Machine-learning estimates, not calculations

zinc-blende GaAs, I on As's site next to Si on Ga's site by surrogate HSE06 => binding energy (positive if they attract) (Fermi level at the conduction band's bottom) 0.29 eV